Surrogate-model predictions

[ML-estimated HSE06] gallium nitride, complex formed by an oxygen substitutional on nitrogen and a lithium interstitial (remark: shallow levels aren't counted): transition level above valence band (+2/0) = 3.09 eV
[estimated HSE06] 3C-silicon carbide, complex formed by a gallium substitutional on carbon and a tellurium substitutional on carbon (remark: shallow levels aren't counted): transition level above valence band (+3/+2) = 0.13 eV
[estimated HSE06] baddeleyite (zirconia), complex formed by a zinc substitutional on zirconium and a zirconium vacancy: binding energy (positive if they attract) (Zn_Zr(-1) + v_Zr(0) → Zn_Zr–v_Zr(-1)) = 1.06 eV
[ML-predicted HSE06] orthorhombic hafnium oxide (Pca2_1, No. 29), complex formed by an aluminum substitutional on hafnium and a tin substitutional on hafnium: binding energy (positive if they attract) (Al_Hf(-1) + Sn_Hf(0) → Al_Hf–Sn_Hf(-1)) = 0.18 eV
[surrogate HSE06] monoclinic HZO (Pc, No. 7), complex formed by a germanium substitutional on hafnium and a silicon substitutional on oxygen, ordered alloy structure (remark: shallow levels aren't counted): transition level above valence band (+4/+2) = 2.78 eV
[estimated HSE06] wurtzite BeO (P63mc), B on Be's site next to Ti on Be's site (remark: shallow levels aren't counted): transition level above valence band (-3/-4) = 8.92 eV
[estimated HSE06] rhombohedral lanthanum aluminate (R-3c, No. 167), vanadium hopping between interstitial positions, charge state 0: migration barrier = 1.62 eV
[surrogate HSE06] germanium, complex formed by zinc at a substitutional site and a hydrogen interstitial: binding energy (positive if they attract) (Fermi level at mid-gap) = 1.1 eV
[surrogate r2SCAN] Sc2O3 (Ia-3), Hf migration by the interstitial mechanism, bixbyite, charge 0: migration barrier = 1.97 eV
[ML-estimated HSE06] CuAu-type InGaAs2, complex formed by a hafnium substitutional on gallium and an yttrium substitutional on indium, ordered alloy structure: binding energy (positive if they attract) (Fermi level at the valence band's top) = 0 eV
[ML-estimated HSE06] sapphire (alumina), complex formed by a copper substitutional on aluminum and a nitrogen substitutional on oxygen: binding energy (positive if they attract) (Cu_Al(-1) + N_O(-1) → Cu_Al–N_O(-2)) = 0.04 eV
[ML-predicted HSE06] alpha-quartz SiO2 (P3221), Al on Si's site next to Be on Si's site: binding energy (positive if they attract) (Al_Si(-1) + Be_Si(0) → Al_Si–Be_Si(-1)) = 0.84 eV
[ML-predicted HSE06] 2H-MoS2 (P63/mmc), C on S's site next to Si on Mo's site (remark: shallow levels aren't counted): transition level above valence band (0/-1) = 0.34 eV
[ML-HSE06] bixbyite indium oxide (Ia-3, No. 206), complex formed by an oxygen vacancy and a lithium interstitial (remark: shallow levels aren't counted): transition level above valence band (+3/+2) = 2.25 eV
[ML-HSE06] diamond cubic Si (Fd-3m), As on Si's site next to Y on Si's site: binding energy (positive if they attract) (between neutral defects) = 1.7 eV
[surrogate HSE06] monoclinic IGZO (P2/m, No. 10), complex formed by a silver substitutional on zinc and a hafnium substitutional on indium, ordered alloy structure (remark: shallow levels aren't counted): transition level above valence band (+1/0) = 0.68 eV